Estimates only: a machine-learned model predicted what each named method would give, and no value below is a calculation or measurement. Some random noise has been added.

What does ML-estimated HSE give for the association energy for neutral pair from neutral constituents (positive means attraction) of gallium replacing germanium complexed with tantalum replacing silicon in zincblende GeSi (modeled as an ordered alloy)? 1.5 eV.
Here the association energy (neutral defects, energy released on pairing) for a nearest-neighbor Crᵢ–Ruᵢ pair in diamond cubic Si is given by ML-estimated HSE as about 1.15 eV.
Entry for the (Nb_{i}–Ta_{i}) defect complex in Si-I: ML-estimated HSE binding energy E_b for neutral pair from neutral constituents (energy cost of separating the pair) = 0.6 eV.
Checked the ML-estimated HSE binding energy of the complex (neutral pair from neutral constituents, energy released on pairing) for a defect pair of Ta at the Ge position and a Sc interstitial defect in zincblende SiGe (alloy in an ordered configuration) and got 1.3 eV.
Checked the ML-estimated HSE E$_{bind}$ for neutral defects (positive = bound) for a pair made of scandium substituting for germanium and an interstitial boron atom (Sc$_\text{Ge}$–B$_\text{i}$) in zinc-blende SiGe (ordered alloy structure) and got about 4.3 eV.
Note that the ML-estimated HSE Eb for neutral pair from neutral constituents (> 0 is attractive) for an O_Si-Hᵢ pair in zinc-blende SiGe (an ordered alloy) is 1.69 eV.
[ML-estimated HSE] The binding energy (positive if they attract) (between neutral defects) for F on Ge's site next to interstitial Ru in diamond-cubic Ge (Fd-3m) is 2.31 eV.
If ML-estimated HSE is used for the B-Ti pair (B_i–Ti_i) in elemental silicon, the resulting pairing energy for neutral defects (isolated defects minus complex) is about 1.9 eV.
Result for a B–Sr defect pair (BGe–SrSi) in zinc-blende GeSi (an ordered alloy), ML-estimated HSE level, binding energy (positive if they attract) (between neutral defects): about 1.1 eV.
What does ML-estimated HSE give for the binding energy of the complex (energy released on pairing) for neutral defects of the Ag–In complex (Ag_i–In_Si) in Si-I? 1.5 eV.
The table lists the ML-estimated HSE pair binding energy (positive if bound) for neutral pair from neutral constituents for Cr substituting for Ge neighboring Sc substituting for Si (Cr_Ge–Sc_Si) in zincblende Si0.5Ge0.5 (an ordered alloy) as 1.6 eV.
When the vacancy-centred SbP2V cluster in diamond cubic Si is treated with ML-estimated HSE, the full dissociation energy (cost of separating the cluster into a vacancy and individual dopants, all neutral) is 5.11 eV.
